# Neural-network predictions for materials that may not exist (not simulated directly)

At the ML-DD-RSH-CAM level, Ge on B's site in BaHf(BO3)2 (space group R-3c) (remark: further charges may be stable) shows a trap level Et − Ev (1+/0) of 4.78 eV.
According to ML-hybrid DFT (HSE06), S replacing F in MgGaF₅ (space group C222₁, #20) (remark: further charges may be stable) has a trap level Et − Ev (1+/0) of 3.67 eV.
At the ML-hybrid DFT (HSE06) level, Nb on Hf's site in Hf2TiS6 (space group C2/m) (remark: further charges may be stable) shows a trap level Et − Ev (1+/0) of 0.85 eV.
According to ML-r2SCAN+rVV10 with HSE06 band edges, I replacing O in antimony(III) oxyfluoride (space group Pnma, #62) (remark: further charges may be stable) has a trap level Et − Ev (1+/0) of 2.80 eV.